Estimated by a model fitted to DFT

Task: estimate the ML-estimated r2SCAN+rVV10 result for an orthorhombic ZrSi (010)/trigonal CaSb2O6 (10-12) junction (remark: this method failed a lab check: work of separation).
Answer: work of separation per unit area 1.65 J/m^2

Q: What does ML-estimated r2SCAN+rVV10 give for a tetragonal ZrSiSe (001)/orthorhombic GdAlO3 (001) junction (remark: this method failed a lab check: work of separation)?
A: The work of separation per unit area is 0.48 J/m^2.

Task: estimate the ML-estimated r2SCAN+rVV10 result for a hexagonal Tm (0001)/β-BeO2H2 (101) junction (remark: this method failed a lab check: work of separation).
Answer: work of separation per unit area 1.21 J/m^2

Q: What does ML-estimated r2SCAN+rVV10 give for a L12 ThRh3 (100)/B2 TiRe (100) junction?
A: The work of separation per unit area is 5.93 J/m^2.

Q: What does ML-estimated r2SCAN+rVV10 give for a cubic TbHg (110)/cubic FeSi (100) junction (remark: this method failed a lab check: work of separation)?
A: The work of separation per unit area is 2.98 J/m^2.

Q: What does ML-estimated r2SCAN+rVV10 give for a cubic RhSi (110)/orthorhombic La2TiO5 (100) junction (remark: this method failed a lab check: work of separation)?
A: The work of separation per unit area is 1.61 J/m^2.

Q: What does ML-estimated r2SCAN+rVV10 give for Ag (111) on La-terminated X1 oxyorthosilicate-structured La2SiO5 (010) (remark: this method failed a lab check: a work of adhesion's change between two substrates)?
A: The interface separation energy is 0.88 J/m^2.

Task: estimate the ML-estimated r2SCAN+rVV10 result for a cubic LaRu2 (100)/orthorhombic NaAlF4 (010) junction (remark: this method failed a lab check: work of separation).
Answer: work of separation per unit area 0.67 J/m^2

Task: estimate the ML-estimated r2SCAN+rVV10 result for Cd(0001) on Al2O3(0001) (corundum structure) (remark: this method failed a lab check: a work of adhesion's change between two substrates).
Answer: interface separation energy 0.63 J/m^2

Task: estimate the ML-estimated r2SCAN+rVV10 result for a B2 TbMg (110)/monoclinic Ni5Ge3 (100) junction.
Answer: work of separation per unit area 3.08 J/m^2

Task: estimate the ML-estimated r2SCAN+rVV10 result for La (111) on fluorite-structured ThO2 (110) (remark: this method failed a lab check: a work of adhesion's change between two substrates).
Answer: interface separation energy 1.46 J/m^2

Task: estimate the ML-estimated r2SCAN+rVV10 result for R-3m RbTmO2(10-14) on Pnma GdGaO3(100).
Answer: work of separation per unit area 1.42 J/m^2

Q: What does ML-estimated r2SCAN+rVV10 give for a hexagonal BaAgP (11-20)/monoclinic Sb2AsS2 (20-1) junction?
A: The work of separation per unit area is 0.75 J/m^2.

Q: What does ML-estimated r2SCAN+rVV10 give for P-62m Pd2Si(11-21) on P42/mnm MoO2(101)?
A: The work of separation per unit area is 2.15 J/m^2.

Task: estimate the ML-estimated r2SCAN+rVV10 result for an orthorhombic BaI2 (101)/orthorhombic Sr3GeO (100) junction.
Answer: work of separation per unit area 0.76 J/m^2

Task: estimate the ML-estimated r2SCAN+rVV10 result for a tetragonal SnF4 (001)/tetragonal Si3Ge (210) [diamond structure (310)] junction.
Answer: work of separation per unit area 1.4 J/m^2

Q: What does ML-estimated r2SCAN+rVV10 give for an orthorhombic SrCaGe (100)/rhombohedral ZnTiO3 (0001) junction?
A: The work of separation per unit area is 2.07 J/m^2.

Task: estimate the ML-estimated r2SCAN+rVV10 result for P63/mcm Hf5Si3(10-10) on F-43m GaAs(110) (remark: this method failed a lab check: work of separation).
Answer: work of separation per unit area 2.48 J/m^2

Q: What does ML-estimated r2SCAN+rVV10 give for a hexagonal Pt2B (0001)/rhombohedral KErS2 (0001) junction (remark: this method failed a lab check: work of separation)?
A: The work of separation per unit area is 0.48 J/m^2.

Task: estimate the ML-estimated r2SCAN+rVV10 result for R-3m RbTbSe2(0001) on P-3m1 Ho2O2Se(0001).
Answer: work of separation per unit area 0.17 J/m^2

Task: estimate the ML-estimated r2SCAN+rVV10 result for TiN (001) on monoclinic tungsten trioxide-structured WO3 (−101) (remark: this method failed a lab check: a work of adhesion's change between two substrates).
Answer: interface separation energy 1.38 J/m^2

Task: estimate the ML-estimated r2SCAN+rVV10 result for a trigonal GeO2 (10-10)/rhombohedral ZnSnF6 (01-12) junction.
Answer: work of separation per unit area 1.81 J/m^2

Task: estimate the ML-estimated r2SCAN+rVV10 result for a cubic Sc3InN (110)/monoclinic Hf2Te (001) junction.
Answer: work of separation per unit area 1.38 J/m^2

Q: What does ML-estimated r2SCAN+rVV10 give for a β-W (110)/fluorite ThO2 (110) junction (remark: this method failed a lab check: work of separation)?
A: The work of separation per unit area is 2.07 J/m^2.